Surrogate-model predictions

1. 3C-SiC, Bi_C bound to a nearest-neighbour C vacancy, q = -1: ML-estimated r2SCAN migration barrier 5.26 eV
2. monoclinic HfO2, W on the Hf sublattice and the P-on-Hf substitution on neighbouring sites: ML-predicted HSE06 (remark: shallow levels aren't counted) thermodynamic +1/-1 level above the valence band 4.04 eV
3. wurtzite ZnO, In_Zn-Mn_i complex: ML-estimated HSE06 binding energy (positive if they attract) (In_Zn(+1) + Mn_i(+1) → In_Zn–Mn_i(+2)) -0.52 eV
4. bixbyite In2O3 (Ia-3), 1NN complex of the K_In substitutional defect with the Te-on-O substitution: ML-HSE06 (remark: shallow levels aren't counted) 0/-2 level, VBM-referenced 2.24 eV
5. rhombohedral LaAlO3, one Zn atom in place of a host La atom and one Mn atom in place of a host La atom side by side: estimated HSE06 (remark: shallow levels aren't counted) E(-2/-3) − E_VBM 4.85 eV
6. SiGe, ordered as zinc blende (the real alloy is random), single Zn atom replacing Ge in the first coordination shell of In substituting for Si: estimated HSE06 complex binding energy, In_Si(-1) + Zn_Ge(-2) + h⁺ → In_Si–Zn_Ge(-2) -0.33 eV
7. TiO2, diffusing F interstitials in charge state +1, rutile: ML-r2SCAN migration energy 1.53 eV
8. bromellite (BeO), Li_Be-Te_O pair: ML-estimated HSE06 binding energy (positive if they attract) (Li_Be(0) + Te_O(+2) → Li_Be–Te_O(+2)) 3.22 eV